Surrogate-model predictions

[surrogate r²SCAN] BN [F-43m], Se migration by the interstitial mechanism, zinc-blende, charge 0: migration barrier = 2.42 eV
[ML-estimated r²SCAN] Si3N4 [P63/m], Ta migration by the interstitial mechanism, β-phase, charge 0: migration barrier = 1.06 eV
[ML-r²SCAN] GeO2 [P4_2/mnm, #136], nitrogen diffusing interstitially, rutile, -3 charge state: migration barrier = 1.73 eV
[ML-predicted r²SCAN] LiTaO3 [R3c, #161], gallium diffusing interstitially, rhombohedral, +3 charge state: migration barrier = 1.76 eV